Estimates, from a fitted model

# ML-estimated band gap energy [eV]; ML-estimated ΔH_f [eV/atom]; ML-estimated hardness [gigapascals]; ML-estimated bulk modulus [GPa]; ML-estimated thermal conductivity [W m⁻¹ K⁻¹]
Sn0.95Ge0.05Se0.67S0.3N0.03 (Pnma) | 0.9, -0.44, 0.8, 33, 0.83
NdMn2ClO5 | 1.7, -2.47, 6.1, 100, 2.86
MgFe3.9Bi0.1NiO8 | 1.9, -1.86, 9, 170, 6.2
In4H19Cu19Hg7S4Se19 | 1.3, -0.23, 1.8, 49, 0.86
Li2ZnTiSe4 | 1.8, -1.15, 2.2, 33, 2.14
SrH2Br2O7 (C2/c) | 5.2, -0.84, 1.9, 33, 1.11
YbSe0.8Ge0.2 | 1.1, -1.90, 2.9, 61, 1.70
TbCsTe2 | 2.3, -1.61, 1.3, 29, 1.17
Ba3Ta1.7MnP0.3O9 | 2.9, -3.16, 7.7, 140, 2.32
Rb4Sn3I12Pb | 1.3, -0.99, 0.47, 14, 0.293
Y1.8Bi0.2O3 | 4.3, -3.59, 8, 140, 3.27
Ba2B2O5 | 5.5, -3.05, 4.1, 61, 2.68
Zn0.9Pt0.1Cl2 | 3.6, -1.29, 1.1, 19, 1.20
Cs0.97Rb0.03N3 | 5.3, -0.03, 1.0, 18, 1.29
Hg0.94Zn0.06Se | 0.51, -0.25, 0.44, 54, 0.96
Ba3As3ClO10 | 4.9, -2.38, 2.8, 61, 1.81
Ca10Si4Ge12B6O51 | 5.8, -2.70, 7.7, 110, 2.04
KCa2BO3Cl2 | 6.8, -2.90, 2.4, 35, 2.34
InCuSnSe4 (I-4) | 1.1, -0.49, 2.1, 35, 1.80
NaSmGe0.75Si0.25Se4 | 2.2, -1.25, 2.4, 32, 0.85
Na2ZnSnS4 | 2.6, -0.99, 1.7, 30, 1.94
CsTcO4 | 3.8, -1.78, 1.3, 17, 1.55
Cd0.27Hg0.73Te | 0.15, -0.24, 0.42, 42, 1.05
Cs2PtCl5.95F0.05 | 2.2, -1.47, 1.0, 12, 0.67
Ru0.8Os0.2P4 (P-1) | 0.43, -0.49, 12, 160, 13.3
Li3SbSe3 | 2.0, -0.99, 1.4, 25, 0.92
CsAg5Te2.6Se0.4 | 0.62, -0.35, 0.71, 34, 0.162
KV2N3O13 (Ima2) | 2.6, -1.10, 1.8, 23, 1.48
RbTaAg2Te4 | 1.4, -0.46, 1.2, 14, 0.58
MgSb | 0.73, -0.37, 1.9, 42, 2.90
Eu3Ag2Ge1.95Si0.05Se8 (I-43d) | 2.0, -1.12, 1.8, 41, 0.69
NiTi2(SeN)2 | 0.44, -1.09, 6.1, 90, 4.56